ML estimates for possibly hypothetical materials (not simulated directly)

compound & symmetry & theory & remark & result \\
\hline
graphite/monolayer WSSe (S side down) & - & ML-r2SCAN+rVV10 with HSE06 band edges & this method failed a lab check & n-type barrier height 0.49 eV \\
P21/m Ir4Si5(10-1) on F-43m BN(110) & - & ML-r2SCAN+rVV10 & this method failed a lab check & work of separation per unit area 1.33 J/m^2 \\
amorphous Hf45Ti42Nb13 oxide & - & ML-r2SCAN with HSE06's shift & a learned potential made the glass; this method failed a lab check & estimated Tauc bandgap E_g 4.18 eV \\
β-Al1.5Ga0.5O3/β-In0.25Ga1.75O3 on β-Ga2O3(010) & - & an ML model of a dielectric-dependent hybrid with spin–orbit coupling & this method failed a lab check & VBM of β-Al1.5Ga0.5O3 relative to β-In0.25Ga1.75O3 -0.08 eV \\
tetragonal LiBS2 & No. 122 & ML-r²SCAN & - & shear modulus μ 43.0 GPa \\
Ba3SiSnPd3S12 & I4/m & ML-r²SCAN & - & electron effective mass 0.99 mₑ \\
amorphous W–Ni–Si–B (31 at.% W, 23 at.% Ni, 11 at.% Si and 35 at.% B) & - & ML-r²SCAN & a learned potential made the glass; the modulus is about 15% above a fully relaxed glass's & Young's modulus (Y) 233 GPa \\
crystalline Al3TaN4 electrode on Al2O3, with 4.5 interfacial O atoms per nm² & - & ML-r²SCAN & a learned potential made the glass & unrelaxed work of separation 4.54 J/m^2 \\